Estimates only: a machine-learned model predicted what each named method would give, and no value below is a calculation or measurement. Some random noise has been added.

If ML-HSE is used for a N vacancy next to the Nb interstitial in alpha-gallium mononitride, the resulting pairing energy (neutral defects, positive means attraction) is 2.8 eV.
For the N-Re pair (N_i–Re_Si) in silicon-I, ML-HSE gives the binding energy (positive if they attract) (between neutral defects) as about 1.7 eV.
Question: For Na on Si's site next to Re on Si's site in diamond cubic Si (Fd-3m), what is the binding energy of the complex for neutral defects (positive if bound) in ML-HSE? Answer: about 1.8 eV.
The interfacial dopant segregation energy obtained with ML-r²SCAN for an extra W atom between lattice sites where CaGe2 (CaSi2 type) meets Si(111) (remark: an idealized interface) is -0.45 eV.
In this work, the binding energy of the complex (positive means attraction) for neutral defects for a pair made of a W dopant on a Ge site and an O vacancy defect (W_Ge–Vac_O) in α-quartz germanium(IV) oxide (P3_121, no. 152) at the ML-HSE level is 1.88 eV.
